Estimated by a model fitted to DFT

| compound | theory | remark | work of separation [J/m²] |
|---|---|---|---|
| cubic InSb(110) covered by tetragonal Zr<sub>2</sub>Ni(110) | estimated r2SCAN+rVV10 | this method failed a lab check: work of separation | 2.36 |
| tetragonal HfH<sub>2</sub>(112) covered by tetragonal MnPt(101) | estimated r2SCAN+rVV10 | - | 2.86 |
| P4/nmm PbClF(001) on Fd-3m ZnCr2O4(100) | estimated r2SCAN+rVV10 | - | 1.06 |
| hexagonal MoC(10-10) covered by hexagonal NbN(10-10) | estimated r2SCAN+rVV10 | - | 3.09 |
| hexagonal Nb<sub>2</sub>GaC(0001) covered by tetragonal Zr<sub>3</sub>Ge(100) | estimated r2SCAN+rVV10 | - | 3.81 |
| rhombohedral AlF<sub>3</sub>(10-14) covered by W(110) (Pm-3n) | estimated r2SCAN+rVV10 | this method failed a lab check: work of separation | 1.11 |
| orthorhombic NiSi(111) covered by orthorhombic Cu<sub>2</sub>GeTe<sub>3</sub>(010) | estimated r2SCAN+rVV10 | - | 1.65 |
| rhombohedral Ba<sub>3</sub>V<sub>2</sub>O<sub>8</sub>(0001) covered by cubic NdB<sub>6</sub>(111) | estimated r2SCAN+rVV10 | this method failed a lab check: work of separation | 0.73 |
| Be(0001) on a Ni<sub>2</sub>Si(101) substrate | estimated r2SCAN+rVV10 | this method has passed no lab check, and failed one on pairs that react | 3.38 |
| Ce(111) on a Ta-terminated Ta<sub>2</sub>N(0001) substrate | estimated r2SCAN+rVV10 | this method has passed no lab check, and failed one on pairs that react | 3.48 |
| C2/c CaAl4O7(100) on R-3m KDyS2(10-14) | estimated r2SCAN+rVV10 | - | 0.82 |
| cubic Y<sub>2</sub>C<sub>3</sub>(100) covered by cubic Rh(100) | estimated r2SCAN+rVV10 | - | 3.62 |
| tetragonal Ti<sub>5</sub>Si<sub>4</sub>(100) covered by orthorhombic V<sub>3</sub>B<sub>4</sub>(112) | estimated r2SCAN+rVV10 | - | 3.93 |
| trigonal Ta<sub>2</sub>C(0001) covered by hexagonal Hf(0001) | estimated r2SCAN+rVV10 | - | 5.3 |
| tetragonal Pt<sub>2</sub>Si(101) covered by tetragonal Ta<sub>2</sub>Si(211) | estimated r2SCAN+rVV10 | - | 3.53 |
| rhombohedral Ca<sub>2</sub>AsI(10-14) covered by tetragonal KAlF<sub>4</sub>(102) | estimated r2SCAN+rVV10 | - | 0.52 |